Approximate values from a learned model for materials that may not exist (not calculations)

compound & symmetry & method & result \\
\hline
As2 La1 Mo1 Rh1 & P4/nmm, tetragonal & ML-r2SCAN meta-GGA & maximum ρλ over the transport axes 57 ×10⁻¹⁶ Ω m² \\
Bi3 Cl24 Li1 Rb2 Sn6 & P2$_{1}$, monoclinic & ML-r²SCAN+rVV10 & SOC-corrected cohesive energy 2.91 eV per atom \\
In2 Pt15 Ta1 Zn2 & Pm, monoclinic & ML-r2SCAN meta-GGA & colour parameter L* 83.3 \\
Sc4NiGa2Zn & R-3m & ML-r2SCAN meta-GGA & Poisson coefficient 0.273 \\
Sc2Pd4GaAl & P4/mmm & ML-r2SCAN meta-GGA & ε″ (interband, 2 eV) 6.12 \\
Ge2 O6 Ra1 Sn1 & Cmcm, orthorhombic & ML-r²SCAN shifted to the HSE06 gap & photon energy at which the direct absorption coefficient reaches 1 μm⁻¹ 4.26 eV \\
Ce1 S4 Si1 Tl1 & P$\bar{1}$, triclinic & ML-r²SCAN+rVV10 & pressure derivative of the band gap -31 meV/GPa \\
Co1 Ni14 Zn1 & Amm2, orthorhombic & ML-r2SCAN meta-GGA & SOC-corrected cohesive energy 4.40 eV per atom \\
Ga1 La1 N2 & I$\bar{4}$2d, tetragonal & ML-r2SCAN meta-GGA & Fröhlich coupling constant α for holes 1.36 \\
C$_{12}$H$_{8}$Cl$_{2}$Ru$_{4}$Pd & P2$_{1}$/c, monoclinic & ML-r²SCAN + SOC & energy separation of the spin-split valence bands 0.00 meV \\
Cu5 La4 Pt10 Sr6 & P$\bar{6}$m2, hexagonal & ML-r2SCAN meta-GGA & atomization energy per atom 4.95 eV per atom \\
K3Er2InO6 & P1 & ML-r²SCAN shifted to the HSE06 gap & Abbe coefficient 37.7 \\